Surrogate-model predictions

ML-predicted r2SCAN+rVV10 gives Fe(110) on Li2O(111) (antifluorite structure) (remark: this method failed a lab check: a work of adhesion's change between two substrates) a work of separation of 0.8 J/m^2.
ML-predicted r2SCAN+rVV10 predicts that the cubic RhSi(111)/trigonal MgBr$_2$(0001) interface (remark: this method failed a lab check: work of separation) has a work of separation of 0.6 J/m^2.
ML-predicted r2SCAN+rVV10 predicts that the trigonal MgBr$_2$(0001)/β-BaO$_2$H$_2$(001) interface has a work of separation of 0.3 J/m^2.
ML-predicted r2SCAN+rVV10 gives the B2 TiTc(111)/cubic Ir(111) interface a work of separation of 5.1 J/m^2.
ML-predicted r2SCAN+rVV10 predicts that Im-3m Cs(110) on P4/mbm Hf3Ge2(110) has a work of separation of 0.9 J/m^2.
ML-predicted r2SCAN+rVV10 gives the monoclinic NbSb$_2$(001)/antiperovskite Sr$_3$BiN(110) interface (remark: this method failed a lab check: work of separation) a work of separation of 1.1 J/m^2.
ML-predicted r2SCAN+rVV10 predicts that Pm-3m MgPd(111) on P63mc ZnS(0001)A [4H polytype] (remark: this method failed a lab check: work of separation) has a work of separation of 1.6 J/m^2.
ML-predicted r2SCAN+rVV10 predicts that the tetragonal ZrO$_2$(101)/cubic Ar(100) interface has a work of separation of 0.2 J/m^2.
ML-predicted r2SCAN+rVV10 predicts that Pnnm Pd2B(010) on Pa-3 MgSe2(110) (remark: this method failed a lab check: work of separation) has a work of separation of 1.6 J/m^2.
ML-predicted r2SCAN+rVV10 predicts that the trigonal Ta$_2$C(0001)/α-SnWO$_4$(010) interface (remark: this method failed a lab check: work of separation) has a work of separation of 1.6 J/m^2.
ML-predicted r2SCAN+rVV10 gives Sc(0001) bonded to TaN(11$\bar{2}$0) (ε-TaN structure) (remark: this method has passed no lab check, and failed one on pairs that react) a work of separation of 3.9 J/m^2.
ML-predicted r2SCAN+rVV10 gives Ca(001) bonded to LaScO$_3$(100) (orthorhombic perovskite structure) (remark: this method failed a lab check: a work of adhesion's change between two substrates) a work of separation of 1.1 J/m^2.
ML-predicted r2SCAN+rVV10 gives the TiSi$_2$(010) [Cmcm]/monoclinic Sb$_2$AsS$_2$(20$\bar{1}$) interface (remark: this method failed a lab check: work of separation) a work of separation of 1.4 J/m^2.
ML-predicted r2SCAN+rVV10 predicts that the α-Ga(001)/tetragonal ZrAl$_3$(101) interface has a work of separation of 2.4 J/m^2.
ML-predicted r2SCAN+rVV10 gives Cd(0001) bonded to LaOCl(001) (matlockite structure) (remark: this method failed a lab check: a work of adhesion's change between two substrates) a work of separation of 0.3 J/m^2.
ML-predicted r2SCAN+rVV10 gives the rhombohedral AlF$_3$(10$\bar{1}$4)/cubic NaCl(110) interface a work of separation of 0.7 J/m^2.
ML-predicted r2SCAN+rVV10 gives the orthorhombic Y$_3$Ge$_5$(011)/monoclinic InGa$_3$N$_4$(010) [wurtzite (11-20)] interface (remark: this method failed a lab check: work of separation) a work of separation of 2 J/m^2.
ML-predicted r2SCAN+rVV10 gives the cubic FeNi$_3$(110)/C15 ScNi$_2$(100) interface a work of separation of 4.4 J/m^2.
ML-predicted r2SCAN+rVV10 predicts that Y(0001) bonded to C-terminated W$_2$C(110) (ζ-Fe2N structure) (remark: this method has passed no lab check, and failed one on pairs that react) has a work of separation of 3.9 J/m^2.
ML-predicted r2SCAN+rVV10 gives the CsCl-type LiTl(100)/hexagonal Ti$_2$AlC(0001) interface a work of separation of 2.7 J/m^2.
ML-predicted r2SCAN+rVV10 gives the FeB-type ZrGe(001)/hexagonal LaGa$_2$(0001) interface a work of separation of 2 J/m^2.
ML-predicted r2SCAN+rVV10 predicts that Fm-3m K2PdCl6(111) on P-6m2 InSe(0001) has a work of separation of 0.2 J/m^2.
ML-predicted r2SCAN+rVV10 predicts that P63/mmc WS2(0001) on F-43m BeTe(111)B has a work of separation of 0.2 J/m^2.
ML-predicted r2SCAN+rVV10 gives the rock-salt NdTe(100)/body-centered tetragonal In(110) interface a work of separation of 1 J/m^2.
ML-predicted r2SCAN+rVV10 gives the trigonal Ni$_2$In$_3$(0001)/fluorite CaF$_2$(111) interface (remark: this method failed a lab check: work of separation) a work of separation of 0.3 J/m^2.
ML-predicted r2SCAN+rVV10 gives the orthorhombic FeAl$_3$Si$_2$(001)/rhombohedral KLaS$_2$(10$\bar{1}$4) interface (remark: this method failed a lab check: work of separation) a work of separation of 1.3 J/m^2.
ML-predicted r2SCAN+rVV10 gives the tetragonal Hf$_3$Te$_2$(001)/orthorhombic PdGe(011) interface a work of separation of 0.6 J/m^2.
ML-predicted r2SCAN+rVV10 gives the monoclinic Ag$_2$ZnSiO$_4$(010)/rhombohedral GeTe(11$\bar{2}$0) interface a work of separation of 1 J/m^2.
ML-predicted r2SCAN+rVV10 predicts that the tetragonal WB(001)/CsCl-type NdHg(100) interface has a work of separation of 3.2 J/m^2.
ML-predicted r2SCAN+rVV10 gives the monoclinic NbTe$_2$(20$\bar{1}$)/rhombohedral Bi$_2$GeTe$_4$(0001) interface (remark: this method failed a lab check: work of separation) a work of separation of 0.3 J/m^2.
ML-predicted r2SCAN+rVV10 gives the cubic Si(111)/hexagonal TlInS$_2$(0001) interface a work of separation of 0.8 J/m^2.
ML-predicted r2SCAN+rVV10 predicts that TiAl(101) bonded to PtSi(111) (MnP structure) (remark: this method has passed no lab check, and failed one on pairs that react) has a work of separation of 3.2 J/m^2.